These calculated values have been blurred a little, so none is exact

{"formula": "indium gallium zinc oxide", "sg": "P2/m", "case": "N-Al pair (N_O–Al_Zn), an ordered alloy", "xc": "approximate HSE06", "binding energy (positive if they attract) (Fermi level at the conduction band's bottom) [eV]": 0.39}
{"formula": "bixbyite In2O3", "sg": "Ia-3", "case": "Mg on In's site next to Zn on In's site", "xc": "approximate HSE06", "binding energy (positive if they attract) (Mg_In(-1) + Zn_In(-1) → Mg_In–Zn_In(-2)) [eV]": -0.26}
{"formula": "aluminium nitride", "case": "Mg-Mg pair (Mg_Al–Mg_Al)", "xc": "approximate HSE06", "binding energy (positive if they attract) (Mg_Al(0) + Mg_Al(0) + h⁺ → Mg_Al–Mg_Al(+1)) [eV]": 0.52}
{"formula": "zinc blende boron monoarsenide", "case": "interstitial Mn (Mn_i) diffusion, charge state 0, unpaired electrons: 3", "xc": "approximate HSE06", "migration barrier (in all three dimensions) [eV]": 2.01}